Surrogate-model predictions for possibly hypothetical materials (not calculations):

ML-DFT (r2SCAN) run on monoclinic BeThPO4N (P2_1/c, #14) finished: phonon free energy at 1000 K = -145 meV per atom
ML-r2SCAN+rVV10 run on tetragonal Sr2SiBiC (P4/mmm, #123) finished: figure of merit ρλ along the optimal transport axis = 13.2 ×10⁻¹⁶ Ω m²
ML-DFT (r2SCAN) run on triclinic KMn(SO4)F (P-1, #2) finished: electronic zero-frequency reflectivity R(0) = 0.0471
ML-DFT (r2SCAN) run on Mg2MnSrN4 (P2/m) finished: optical reflectivity R at 650 nm = 26.0 %
ML-DFT (r2SCAN) run on triclinic Ag5Al4 (P-1, #2) finished: min. plasma freq. = 5.82 eV
ML-DFT (r2SCAN) run on hexagonal Zn11Cu15SiSn12Au (P6_3/mmc, #194) finished: min. plasma freq. = 5.04 eV
ML-r2SCAN+rVV10 run on cubic CaO(100)/hexagonal CdS(11-20) finished: dipole potential step across the interface = -1.97 eV
ML-r2SCAN + SOC run on monoclinic ThZr2Se6 (C2/m, #12) finished: r2SCAN gap with SOC = 0.97 eV
ML-DFT (r2SCAN) run on tetragonal PdPtZn2 (I-4m2, #119) finished: volume-normalized absorption cross section of a small nanosphere in water (400–700 nm) = 21.3 μm²/μm³
ML-hybrid DFT (HSE06) run on triclinic BiAs2S4 (P1, #1) finished: estimated smallest same-k valence-to-conduction gap with SOC = 1.56 eV
ML-DFT (r2SCAN) run on Ca2InVO6 (C2/c) finished: E_coh per atom = 5.53 eV atom⁻¹
ML-r2SCAN+rVV10 run on triclinic CuAlCOCl4 (P-1, #2) finished: stiffness coefficient c12 = 7 GPa